Neural-network predictions for materials that may not exist (not first-principles results).

Task: estimate the ML-HSE result for Cu vacancy in LaYCuSe3 [Cmcm] (remark: further charges may be stable).
Answer: E(0/-) - E_VBM 0.09 eV

Q: What does ML-r²SCAN give for Er₂Ta₃Ir₁₅ intermetallic [P4/mbm]?
A: The shear modulus G is 168 GPa.

Q: What does ML-r²SCAN give for the Zn–Sn exchange defect in Zr₈ZnSn₂ intermetallic [Pmmm] (charge: 0)?
A: The energy cost of swapping two nearby atoms is 0.38 eV.

Task: estimate the ML-r2SCAN+rVV10 result for Co₂FeAl (111)/tetragonal GeO₂ (100) (remark: this method failed a lab check).
Answer: interface separation energy 2.16 J m-2

Task: estimate the ML-r2SCAN+rVV10 with HSE06 band edges result for I4/mmm SnF4(001) on Fm-3m MgO(100).
Answer: ΔEv (SnF₄ relative to MgO) -4.59 eV

Task: estimate the ML-r²SCAN result for Lu2I5Cl [C2].
Answer: effective mass of a hole (m*h) 1.40 m0

Q: What does ML-r²SCAN give for the (310) surface of Mg2CdTe3 [Cmc21]?
A: The ionization potential is 5.99 eV.

Task: estimate the ML-r²SCAN result for WC on Ga2AsP(001).
Answer: interface energy per unit area 2.52 J m-2